Output of a DFT surrogate for real and hypothetical materials

amorphous Hf0.9Mg0.1O1.38N0.35 on monolayer WSe2 was studied in ML-r2SCAN with hybrid band edges (remark: a learned potential made the glass; this method failed a lab check), where its conduction band lineup (Hf0.9Mg0.1O1.38N0.35 measured from WSe2) equals 1.56 eV. Within ML-r²SCAN, B and Sr on each other's sites in Sr2Zn(BO3)2 [C2/m] (charge: 0) is found to have a formation energy of a pair of neighbouring anti-site defects of 5.94 eV. Within ML-r²SCAN, Pt6CuAl5 [Immm] is found to have a shear elastic modulus of 71 GPa. The Ir–Sn exchange defect in Sc-Ir-Sn compound ScIrSn [P6_3/mmc] (charge: 0) was studied in ML-r²SCAN, where its formation energy of a pair of neighbouring anti-site defects equals 1.63 eV. Within ML-r²SCAN, the Ti-Nb-Fe-Ga compound TiNbFeGa [P4mm] is found to have a plasma frequency ωp of 3.31 eV. Within ML-r²SCAN, a dilute solid solution of sulfur in iridium [Fm-3m] is found to have a heat of solution ΔH_sol from the pure element of 2.83 eV. Within ML-r²SCAN, La5Sc3Ni3Sn10Pt3 [P1] is found to have a plasma frequency ωp of 2.38 eV. NdMg2(111) (Fd-3m) on top of MgF2(100) (P4_2/mnm) was studied in ML-r2SCAN+rVV10 with HSE06 band edges (remark: this method failed a lab check; 4f levels left out), where its electron Schottky barrier equals 1.80 eV. Within ML-r2SCAN with HSE06's shift, 53SiO2–47ZrO2 glass (mol%) (remark: a learned potential made the glass; this method failed a lab check) is found to have an estimated Tauc gap of 5.62 eV. Within ML-r2SCAN+rVV10, Pd(111) on KBr(110) (rock salt structure) (remark: this method failed a lab check) is found to have an interface separation energy of 0.66 J/m². Within ML-HSE, C14H8NiF4N4O4 [P-1] is found to have an estimated E_gap of 3.78 eV. La86N6C8 glass (ρ = 2.364 g/cm³) was studied in ML-r2SCAN+rVV10 (remark: a learned potential made the glass), where its Young's modulus of elasticity equals 40.4 GPa.